Surrogate-model predictions

estimated HSE06 predicts that the Mg_Si substitutional defect adjacent to the Mn_Si substitutional defect in 4H-SiC (remark: shallow levels aren't counted) has a E(+1/0) − E_VBM of 0.34 eV.

ML-estimated HSE06 gives Ta on the Hf sublattice in the first coordination shell of an extra Mn atom between lattice sites in baddeleyite-type HfO2 (remark: shallow levels aren't counted) a thermodynamic +1/0 level above the valence band of 4 eV.

ML-HSE06 gives Sn substituting for Al as a nearest neighbour of Fe occupying one Al site in wurtzite AlN in P63mc (remark: shallow levels aren't counted) a thermodynamic 0/-2 level above the valence band of 4.9 eV.